Surrogate-model predictions for known or invented materials.

Calculations on a vacant cadmium site in orthorhombic CdRbI₃ (space group Pnma) with ML-r²SCAN+rVV10 with HSE06 band edges (remark: further charges may be stable) yield a (+/0) charge transition level above the VBM of 0.48 eV.
With ML-DD-RSH-CAM, we obtain for a hydrogen interstitial defect in triclinic SrSi₇P₁₀ (space group P1) (remark: further charges may be stable) a (+/0) charge transition level above the VBM of 1.31 eV.